Estimated by a model fitted to DFT

ML-predicted r²SCAN+rVV10 run on PbSe(111)/rhombohedral Ga2O3(0001) junction finished: work of separation per unit area = 0.91 J/m2
ML-predicted r²SCAN+rVV10 run on YMg(110)/HfN(100) junction finished: work of separation per unit area = 2.3 J/m2
ML-predicted r²SCAN+rVV10 run on Pt2Si(112)/Ta3B2(111) junction finished: work of separation per unit area = 4.14 J/m2
ML-predicted r²SCAN+rVV10 run on Zr2Si(001)/BaHfN2(001) junction (remark: this method failed a lab check: work of separation) finished: work of separation per unit area = 0.94 J/m2
ML-predicted r²SCAN+rVV10 run on Pm-3m TaIr3(111) on Pn-3m SiC2N4(111) (remark: this method failed a lab check: work of separation) finished: work of separation per unit area = 1.66 J/m2
ML-predicted r²SCAN+rVV10 run on TaN(10-10) (P-6m2)/Bi2Ru2O7(100) junction finished: work of separation per unit area = 1.01 J/m2
ML-predicted r²SCAN+rVV10 run on LaSn3(100)/c-BN(110) junction (remark: this method failed a lab check: work of separation) finished: work of separation per unit area = 1.06 J/m2
ML-predicted r²SCAN+rVV10 run on Zr(0001)/C-terminated W2C(110) (remark: this method has passed no lab check, and failed one on pairs that react) finished: interface separation energy = 4.95 J/m2
ML-predicted r²SCAN+rVV10 run on MoN(11-20)/LaPd3(111) junction finished: work of separation per unit area = 3.09 J/m2
ML-predicted r²SCAN+rVV10 run on R-3m KErTe2(10-14) on Fm-3m Li3Sb(110) finished: work of separation per unit area = 0.73 J/m2
ML-predicted r²SCAN+rVV10 run on PdCu3(100)/LiCoO2(10-14) junction (remark: this method failed a lab check: work of separation) finished: work of separation per unit area = 1.68 J/m2
ML-predicted r²SCAN+rVV10 run on WSi2(101)/LaCd(111) junction finished: work of separation per unit area = 2.47 J/m2
ML-predicted r²SCAN+rVV10 run on tetragonal HfO2(100)/YAlO3(100) junction finished: work of separation per unit area = 2.56 J/m2
ML-predicted r²SCAN+rVV10 run on NbB2(0001)/SrO(100) junction (remark: this method failed a lab check: work of separation) finished: work of separation per unit area = 1.18 J/m2
ML-predicted r²SCAN+rVV10 run on P213 RhSi(111) on I41/amd LuPO4(100) (remark: this method failed a lab check: work of separation) finished: work of separation per unit area = 0.77 J/m2
ML-predicted r²SCAN+rVV10 run on Pb(001)/PtSi(111) (remark: this method has passed no lab check, and failed one on pairs that react) finished: interface separation energy = 1.4 J/m2
ML-predicted r²SCAN+rVV10 run on I-42d SiO2(001) on P3121 GaAsO4(01-12) finished: work of separation per unit area = 2.21 J/m2
ML-predicted r²SCAN+rVV10 run on P-3m1 TiSe2(0001) on P42/mnm CrO2(101) finished: work of separation per unit area = 0.62 J/m2
ML-predicted r²SCAN+rVV10 run on MoB(001)/HfN(100) junction finished: work of separation per unit area = 3.95 J/m2
ML-predicted r²SCAN+rVV10 run on LaPt2(111)/TmMg(110) junction finished: work of separation per unit area = 2.68 J/m2
ML-predicted r²SCAN+rVV10 run on Fm-3m NaCl(100) on Pna21 ZnCl2(010) finished: work of separation per unit area = 0.3 J/m2
ML-predicted r²SCAN+rVV10 run on Fd-3m LaNi2(110) on P-4m2 InGaSb2(112) [zincblende (110)] (remark: this method failed a lab check: work of separation) finished: work of separation per unit area = 2.27 J/m2
ML-predicted r²SCAN+rVV10 run on PaAs(100)/Sn(110) junction finished: work of separation per unit area = 1.34 J/m2
ML-predicted r²SCAN+rVV10 run on IrSi(101)/HfS2(0001) junction (remark: this method failed a lab check: work of separation) finished: work of separation per unit area = 0.38 J/m2